Learned estimates of DFT results for materials that may not exist (not first-principles results)

Compound	Symmetry	Case	Functional	Surface energy [J/m2]
triclinic Ge3Te2S14(-111) surface	P1, triclinic	-	ML-r²SCAN+D4	0.18
monoclinic Al4Zn3Ag(11-1) surface	C2/m, monoclinic	-	ML-r²SCAN	0.79
RbScS2O8	P-3m1	(0001) surface	ML-r²SCAN	0.27
cubic SnZn2(331) surface	Fm-3m, cubic	-	ML-r²SCAN+rVV10	0.69
cubic PtGeS(201) surface	P2_13, cubic	-	ML-r²SCAN+rVV10	1.66
orthorhombic MnSr2OS3(110) surface	Cmc2_1, orthorhombic	-	ML-r²SCAN	0.48
orthorhombic AlKRb2O3(111) surface	Cmme, orthorhombic	-	ML-r²SCAN	0.46
orthorhombic CdCo3N2H4F6(100) surface	Pmn2_1, orthorhombic	-	ML-r²SCAN	0.42
orthorhombic NiTi2SrO6(130) surface	Cmcm, orthorhombic	-	ML-GGA-PBEsol	0.86
tetragonal Ga2Hf(001) surface	P4/nmm, tetragonal	-	ML-r²SCAN	1.27
monoclinic GdRbGe3H8N8(010) surface	C2/m, monoclinic	-	ML-r²SCAN	0.52
orthorhombic Sn2LaS2I3(101) surface	Cmcm, orthorhombic	-	ML-r²SCAN	0.11